Estimates for ideal, clean interfaces

hexagonal NbN(10-11)/cubic LiBr(100) interface by ML-estimated r²SCAN+rVV10 (remark: this method failed a lab check: work of separation) => work of separation per unit area 1.15 J/m2
Nb₂C(01−11) (anti-CdI2 type)/K(110) interface by ML-estimated r²SCAN+rVV10 (remark: this method has passed no lab check, and failed one on pairs that react) => interface separation energy 0.9 J/m2
orthorhombic Cu₂SnTe₃(121)/rock-salt ThSe(100) interface by ML-estimated r²SCAN+rVV10 => work of separation per unit area 1.13 J/m2
1T'-MoTe₂(001)/orthorhombic TcP₃(100) interface by ML-estimated r²SCAN+rVV10 (remark: this method failed a lab check: work of separation) => work of separation per unit area 0.45 J/m2
cubic NbC(100)/orthorhombic CrB(010) interface by ML-estimated r²SCAN+rVV10 => work of separation per unit area 3.8 J/m2
Cmcm TiSi2(001) on P63/mmc Pt2Si3(0001) by ML-estimated r²SCAN+rVV10 => work of separation per unit area 2.73 J/m2
R32 Ni3S2(21-31) on R-3m RbTmO2(10-14) by ML-estimated r²SCAN+rVV10 (remark: this method failed a lab check: work of separation) => work of separation per unit area 0.61 J/m2
α-Ti₃SiC₂(0001)/trigonal La₂O₂S(0001) interface by ML-estimated r²SCAN+rVV10 (remark: this method failed a lab check: work of separation) => work of separation per unit area 2.08 J/m2
rock-salt InTe(100)/B2 TiRe(100) interface by ML-estimated r²SCAN+rVV10 => work of separation per unit area 2.83 J/m2
α-Ti₃SiC₂(10-12)/cubic TaN(100) interface by ML-estimated r²SCAN+rVV10 => work of separation per unit area 3.22 J/m2
tetragonal K₂MgH₄(001)/cubic Rb₂S(111) interface by ML-estimated r²SCAN+rVV10 => work of separation per unit area 0.19 J/m2
orthorhombic KAuO₂(001)/perovskite GdGaO₃(001) interface by ML-estimated r²SCAN+rVV10 => work of separation per unit area 0.4 J/m2
Fm-3m ErSb(100) on F-43m ZnSe(110) by ML-estimated r²SCAN+rVV10 (remark: this method failed a lab check: work of separation) => work of separation per unit area 0.51 J/m2
cubic Cu₃Au(111)/rhombohedral MgB₉N(0001) interface by ML-estimated r²SCAN+rVV10 (remark: this method failed a lab check: work of separation) => work of separation per unit area 3.05 J/m2
cubic CoGa(111)/orthorhombic Nb₂B₃(010) interface by ML-estimated r²SCAN+rVV10 => work of separation per unit area 5.13 J/m2
orthorhombic ScGe(001)/orthorhombic In₄Se₃(010) interface by ML-estimated r²SCAN+rVV10 (remark: this method failed a lab check: work of separation) => work of separation per unit area 0.62 J/m2